Estimates for ideal, clean interfaces

{"compound": "F-43m GaSb(100)/I4/mmm Ca4As2O(001) junction", "method": "estimated r²SCAN+rVV10", "work of separation (WoS) [J/m²]": 0.85}
{"compound": "P6/mmm CoSn(0001) on P-3m1 HfTe2(0001)", "method": "estimated r²SCAN+rVV10", "work of separation (WoS) [J/m²]": 0.87}
{"compound": "I4/mmm In(110)/I4/m Nb5Te4(100) junction", "method": "estimated r²SCAN+rVV10", "work of separation (WoS) [J/m²]": 0.7}
{"compound": "P6_3/m Nb3Se4(10-10)/C2/m Ni3Sn4(20-1) junction", "method": "estimated r²SCAN+rVV10", "work of separation (WoS) [J/m²]": 1.42}
{"compound": "Fe(110) deposited on B-terminated Mo2B(001)", "method": "estimated r²SCAN+rVV10", "remark": "this method has passed no lab check, and failed one on pairs that react", "interfacial cleavage energy [J/m²]": 4.69}
{"compound": "R32 Ni3S2(21-31)/P6_3/mmc BN(0001) junction", "method": "estimated r²SCAN+rVV10", "remark": "this method failed a lab check: work of separation", "work of separation (WoS) [J/m²]": 0.29}
{"compound": "Fd-3m La2Zr2O7(110)/R-3m RbSmO2(10-14) junction", "method": "estimated r²SCAN+rVV10", "work of separation (WoS) [J/m²]": 0.79}
{"compound": "Pm-3m ScRh3(111)/Fm-3m KI(110) junction", "method": "estimated r²SCAN+rVV10", "remark": "this method failed a lab check: work of separation", "work of separation (WoS) [J/m²]": 0.75}
{"compound": "Pnma P2O5(100)/F-43m BAs(110) junction", "method": "estimated r²SCAN+rVV10", "work of separation (WoS) [J/m²]": 0.44}
{"compound": "Im-3m V(110)/Pn-3m Cu2O(110) junction", "method": "estimated r²SCAN+rVV10", "remark": "this method failed a lab check: work of separation", "work of separation (WoS) [J/m²]": 3.98}
{"compound": "I4_1/amd YSi2(001)/P4/mbm V3B2(201) junction", "method": "estimated r²SCAN+rVV10", "work of separation (WoS) [J/m²]": 3.44}
{"compound": "Ti(0001) on TiN(110) (rock salt structure)", "method": "estimated r²SCAN+rVV10", "remark": "this method has passed no lab check, and failed one on pairs that react", "interfacial cleavage energy [J/m²]": 4.6}
{"compound": "Cmcm Zr3AlN(001)/P-3m1 MgBr2(0001) junction", "method": "estimated r²SCAN+rVV10", "remark": "this method failed a lab check: work of separation", "work of separation (WoS) [J/m²]": 0.41}
{"compound": "P-31m CdAs2O6(10-10)/R-3c AlF3(01-12) junction", "method": "estimated r²SCAN+rVV10", "work of separation (WoS) [J/m²]": 1.41}
{"compound": "P6_3/mmc Ti2GaN(0001)/Pnma PdSi(111) junction", "method": "estimated r²SCAN+rVV10", "work of separation (WoS) [J/m²]": 4.4}
{"compound": "I4/mcm Zr2Si(101)/Pbam Ru5Si3(010) junction", "method": "estimated r²SCAN+rVV10", "work of separation (WoS) [J/m²]": 4.32}
{"compound": "P6_3/mcm Zr5Al3C(10-10)/P6_3/mmc MoSe2(0001) junction", "method": "estimated r²SCAN+rVV10", "remark": "this method failed a lab check: work of separation", "work of separation (WoS) [J/m²]": 0.92}
{"compound": "V(110) deposited on MoC(10−11)", "method": "estimated r²SCAN+rVV10", "remark": "this method has passed no lab check, and failed one on pairs that react", "interfacial cleavage energy [J/m²]": 5.15}
{"compound": "Pm-3m ScPd3(100)/Immm V3B4(110) junction", "method": "estimated r²SCAN+rVV10", "work of separation (WoS) [J/m²]": 3.57}
{"compound": "Pm-3m ThTe(110)/Fm-3m KF(100) junction", "method": "estimated r²SCAN+rVV10", "remark": "this method failed a lab check: work of separation", "work of separation (WoS) [J/m²]": 0.62}
{"compound": "Fm-3m Co(111)/Fm-3m NdSe(100) junction", "method": "estimated r²SCAN+rVV10", "work of separation (WoS) [J/m²]": 2.15}
{"compound": "Pm-3m MgAg(110)/Pm-3m ZrRu(100) junction", "method": "estimated r²SCAN+rVV10", "work of separation (WoS) [J/m²]": 3.1}
{"compound": "P-3m1 Ta2C(0001)/P-42_1c Pd4S(001) junction", "method": "estimated r²SCAN+rVV10", "work of separation (WoS) [J/m²]": 5.27}
{"compound": "Pnma YCuS2(100)/Pmn2_1 Cu2CdSiS4(010) junction", "method": "estimated r²SCAN+rVV10", "work of separation (WoS) [J/m²]": 0.75}
{"compound": "I4/mcm Nb5Si3(110)/F-43m ZnTe(110) junction", "method": "estimated r²SCAN+rVV10", "remark": "this method failed a lab check: work of separation", "work of separation (WoS) [J/m²]": 2.06}
{"compound": "F-43m AlAs(100)/Fm-3m KF(100) junction", "method": "estimated r²SCAN+rVV10", "work of separation (WoS) [J/m²]": 0.58}
{"compound": "P63/mmc Ti3SiC2(10-12) on P6/mmm AlB2(10-12)", "method": "estimated r²SCAN+rVV10", "work of separation (WoS) [J/m²]": 3.49}
{"compound": "P21/c Pt5Se4(001) on Fm-3m ThN(100)", "method": "estimated r²SCAN+rVV10", "work of separation (WoS) [J/m²]": 2.33}
{"compound": "Pm-3m ScPt3(111)/F-43m SiGe(110) junction", "method": "estimated r²SCAN+rVV10", "remark": "this method failed a lab check: work of separation", "work of separation (WoS) [J/m²]": 3.23}
{"compound": "Cd(0001) deposited on BaWO4(101)", "method": "estimated r²SCAN+rVV10", "remark": "this method failed a lab check: a work of adhesion's change between two substrates", "interfacial cleavage energy [J/m²]": 0.45}
{"compound": "P6_3/mmc Ti2GaN(10-10)/I-42m Cu2CdSnTe4(101) junction", "method": "estimated r²SCAN+rVV10", "remark": "this method failed a lab check: work of separation", "work of separation (WoS) [J/m²]": 1.49}
{"compound": "P6/mmm TaB2(10-12) on P6/mmm HfB2(10-11)", "method": "estimated r²SCAN+rVV10", "work of separation (WoS) [J/m²]": 3.31}